Surrogate-model predictions

Formula  Functional  Remark  Work of separation W_sep [J/m^2]
W(110) [Im-3m] deposited on Pb(110) [Fm-3m]  ML-estimated r²SCAN+rVV10  -  2.1
KTbS2(10-14) [R-3m] deposited on ZnGeAs2(110) [I-42d]  ML-estimated r²SCAN+rVV10  -  0.45
Al(110) [Fm-3m] deposited on Mo3B2(201) [P4/mbm]  ML-estimated r²SCAN+rVV10  -  3.12
Nb5N6(0001) [P63/mcm] deposited on ScAuSn(110) [F-43m]  ML-estimated r²SCAN+rVV10  this method failed a lab check: work of separation  2.1
I4/mmm TiAl3(001) on Pm-3m HoMg(110)  ML-estimated r²SCAN+rVV10  -  2.59
Ru(0001) [P63/mmc] deposited on ThSe(100) [Fm-3m]  ML-estimated r²SCAN+rVV10  -  2.73
TiSe2(0001) [P-3m1] deposited on Pt(110) [Fm-3m]  ML-estimated r²SCAN+rVV10  -  1.61
ThGe(100) [Fm-3m] deposited on CdAs2O6(10-10) [P-31m]  ML-estimated r²SCAN+rVV10  this method failed a lab check: work of separation  3.54